| compound | symmetry | case | functional | electron work function [eV] |
|---|---|---|---|---|
| vanadium molybdenum oxide (VMoO2) | R-3m | (01-15) facet | ML-r²SCAN | 3.59 |